Rough figures, taken from calculations and perturbed at random

{"formula": "monoclinic HfO2", "sg": "P21/c", "case": "C on O's site next to Lu on Hf's site", "xc": "approximate HSE06", "remark": "the host may rearrange around C_O–Lu_Hf(+5); C_O–Lu_Hf(+5) may not be converged", "transition level below conduction band (+5/+3) [eV]": 3.69}
{"formula": "4H-SiC", "sg": "P63mc", "case": "Ga_Si-O_C complex", "xc": "approximate HSE06", "transition level below conduction band (0/-1) [eV]": -0.07}
{"formula": "fluorite CaF2", "case": "Y_Ca-V_F complex", "xc": "approximate HSE06", "ε(0/-1) measured down from the conduction band edge [eV]": 0.06}
{"formula": "wurtzite GaN", "case": "F on N's site next to Mg on Ga's site", "xc": "approximate HSE06", "+1/-1 level below the conduction band minimum [eV]": 0.37}
{"formula": "monoclinic ZrO2", "case": "substitutional La on the Zr sublattice paired with Nb replacing a Zr atom", "xc": "approximate HSE06", "remark": "the host may rearrange around La_Zr–Nb_Zr(+2)", "ε(+2/+1) measured down from the conduction band edge [eV]": 5.03}
{"formula": "HfZrO4", "sg": "Pc", "case": "nearest-neighbor pair of a hydrogen atom at an interstitial site and a La_Hf substitution, an ordered alloy", "xc": "approximate HSE06", "remark": "the host may rearrange around La_Hf–H_i(+2)", "+2/+1 thermodynamic level below the CBM [eV]": 5.12}